amorphous Al0.7Ga0.3O1.5 on InP | ML-r²SCAN with hybrid band edges (remark: a learned potential made the glass; this method failed a lab check) | ΔEc (barrier for electrons): 1.92 eV